About these data: all values are estimated by a machine-learned model of the named method and are neither calculated nor measured. Some random noise has been added.

Our estimated HSE06 estimate of the E_bind for neutral defects (energy released on pairing) for W on Ge's site next to interstitial vanadium in zinc-blende SiGe (F-43m, an ordered alloy) is about 1.78 eV.
For a system consisting of a defect pair of a boron interstitial defect and a niobium interstitial defect in zinc-blende SiGe (alloy with ordered site occupancy), the estimated HSE06 binding energy (isolated defects minus complex) for neutral pair from neutral constituents is about 1.53 eV.
For the Ru interstitial added to a vacancy with three Be on neighbouring lattice sites in diamond cubic Si, we find the estimated HSE06 neutral-interstitial binding energy to be about 2.5 eV.
Estimated HSE06 pair binding energy (neutral defects, > 0 is attractive) for the vacancy-Zn pair (V(Si)–Zn(i)) in zinc blende Si0.5Ge0.5 (F-43m, #216, atomically ordered alloy): about 4.4 eV.
For Al on Ge's site next to Al on Ge's site in diamond-cubic Ge (Fd-3m), the binding energy of the complex for neutral defects (energy released on pairing) at the estimated HSE06 level of theory is -0.1 eV.
When the Pd interstitial bound to a monovacancy with four Bi substituted in its first shell in α-Ge is treated with estimated HSE06, the attachment energy (one extra neutral interstitial joining a neutral cluster, positive if bound) is 0.2 eV.
The short answer is that the estimated HSE06 binding energy (positive if they attract) (between neutral defects) for the Au(Si)-Pd(i) associate in diamond cubic silicon is about 1.5 eV.
Estimated HSE06 predicts the binding energy (positive if they attract) (between neutral defects) for the Re_Ge-H_Ge associate in α-Ge to be 1.84 eV.
We report the estimated HSE06 capture energy (drop in energy on adding one neutral interstitial to the neutral cluster) for a vacancy whose nearest neighbours include three S in diamond-cubic Ge (Fd-3m) after capturing the S_i defect as 1.9 eV.
Next is a single Bi2V defect in diamond cubic Si (Fd-3m, cubic) with an interstitial Co atom attached (remark: all defects neutral), where estimated HSE06 puts the interstitial-to-cluster binding energy at about 2.3 eV.
